According to ML-r²SCAN+rVV10, (Ti0.85Si0.15)O2 glass (remark: a learned potential made the glass) has a Young's modulus E of 110 GPa. At the ML-r²SCAN+rVV10 level, (In0.64Y0.36)2O3 glass (remark: a learned potential made the glass) shows a Young's modulus E of 108 GPa. According to ML-r²SCAN+rVV10, Al-Zn-O glass (cation ratio Al:Zn = 55:45) (remark: a learned potential made the glass) has a Young's modulus E of 117 GPa. According to ML-r²SCAN+rVV10, amorphous Zr94Si6 at 3.156 g/cm³ (remark: a learned potential made the glass) has a Young's modulus E of 125 GPa. According to ML-r²SCAN+rVV10, lutetium-titanium-selenium-sulfur glass (33 at.% Lu, 18 at.% Ti, 28 at.% Se and 21 at.% S) (remark: a learned potential made the glass) has a Young's modulus E of 74 GPa. According to ML-r²SCAN+rVV10, amorphous Te63In12Se25 (remark: a learned potential made the glass) has a Young's modulus E of 21.2 GPa. According to ML-r²SCAN+rVV10, (Al0.73B0.27)2O3 glass (remark: a learned potential made the glass) has a Young's modulus E of 131 GPa. At the ML-r²SCAN+rVV10 level, Si32.8Al4.3B2O32.9N28 glass (remark: a learned potential made the glass) shows a Young's modulus E of 153 GPa. At the ML-r²SCAN level, amorphous Fe39Co36B18Zr7 (remark: a learned potential made the glass; the modulus is about 15% above a fully relaxed glass's) shows a Young's modulus E of 164 GPa. According to ML-r²SCAN, non-crystalline cobalt-zirconium-iron-carbon (57 at.% Co, 23 at.% Zr, 12 at.% Fe and 8 at.% C) (remark: a learned potential made the glass; the modulus is about 15% above a fully relaxed glass's) has a Young's modulus E of 132 GPa. According to ML-r²SCAN+rVV10, gallium-arsenic-tellurium glass (12 at.% Ga, 11 at.% As and 77 at.% Te) (remark: a learned potential made the glass) has a Young's modulus E of 20.6 GPa. At the ML-r²SCAN+rVV10 level, Ge-Ti-Ga-Si-O glass (cation ratio Ge:Ti:Ga:Si = 47:27:16:10) (remark: a learned potential made the glass) shows a Young's modulus E of 64 GPa.